{"compound": "Sn2NiLa6Po14", "space_group": "P3, #143", "method": "ML-r2SCAN meta-GGA", "remark": "without LO-TO splitting", "top optical phonon [cm-1]": 171}
{"compound": "mercury thioindate thiospinel", "method": "ML-r2SCAN meta-GGA", "bulk modulus [GPa]": 73}
{"compound": "amorphous Ga71Y15Al14 oxide", "method": "an ML model of a learned potential", "density [g/cm³]": 4.27}
{"compound": "Ni3Pd5As3", "space_group": "I41md", "method": "ML-r2SCAN meta-GGA", "estimated band gap [eV]": 0.00}
{"compound": "GaGe4As", "space_group": "P3m1", "system": "Cr on As's site", "method": "ML-r²SCAN with HSE06 band edges", "remark": "further charges may be stable", "transition level above valence band (+1/0) [eV]": 0.01}
{"compound": "Ga2Mg3La", "space_group": "C2/m, #12", "method": "ML-r2SCAN meta-GGA", "bulk modulus [GPa]": 53}
{"compound": "ScLiBaTe3", "space_group": "P2_1/m, #11", "method": "ML-r²SCAN+rVV10", "hole mass [m_e]": 0.55}
{"compound": "Ba2Sc17", "space_group": "R-3m", "system": "(10-11) surface", "method": "ML-r2SCAN meta-GGA", "work function [eV]": 2.83}